Surrogate-model predictions for possibly hypothetical materials

compound; symmetry; functional; remark; result
Co₂AlSi₂(011̄1) (P3̄m1) on a Ba₃P₂O₈(0001) (R3̄m) substrate; -; ML-r2SCAN+rVV10 with HSE06 band edges; this method failed a lab check; Schottky barrier Φ_n 4.04 eV
Pb₄Te₃I₂; C2/m; ML-r2SCAN+rVV10; -; hole effective mass m_h* 0.305 m₀
CsHg2AlF6; R-3; ML-r²SCAN; -; effective mass of electrons 0.81 m₀
Si–Y–Sr–O glass (23.3 at.% Si, 7.7 at.% Y, 5.5 at.% Sr and 63.6 at.% O); -; an ML model of a learned potential; -; volumetric mass density 3.24 g/cc